These calculated values have been blurred a little, so none is exact.

For diffusion of interstitial Co in bulk 2H-MoS<sub>2</sub> (No. 194, 1+ charge state, unpaired electrons: 2), approximate r²SCAN gives the migration barrier in the (0 0 1) plane as 0.4 eV.
The table lists the approximate r²SCAN segregation free energy at grain boundaries (ΔF<sub>seg</sub>) for Be solute in Ta at 650 K as about -2.8 eV.
For beryllium substituted for germanium or silicon at the interface of Si<sub>0.5</sub>Ge<sub>0.5</sub> grown on Si(001) (0.84×10¹⁴ per cm²) (remark: the alloy is an ordered stand-in), the interfacial segregation energy relative to bulk Si<sub>0.5</sub>Ge<sub>0.5</sub> expected from approximate r²SCAN is about 0.19 eV.
Checked the approximate r2SCAN (Ansatz, relaxing) E<sub>seg</sub> per defect for a 2-fold supercell of the Σ5(310) GB in W containing H at interstitial position 1 and got -1.10 eV.
Question: For a complex of a substitutional Y impurity at the Hf site and a substitutional C impurity at the O site in ferroelectric orthorhombic HfO<sub>2</sub>, what is the complex binding energy for C<sub>O</sub><sup>-1</sup> + Y<sub>Hf</sub><sup>-1</sup> ⇌ (C<sub>O</sub>-Y<sub>Hf</sub>)<sup>-2</sup> (> 0 is attractive) in approximate HSE? Answer: -0.47 eV.
For diffusion of the Sc<sub>Mg</sub>-v<sub>Mg</sub> complex in MgO (1- charge state), the approximate r²SCAN migration barrier in all three dimensions is about 2.6 eV.
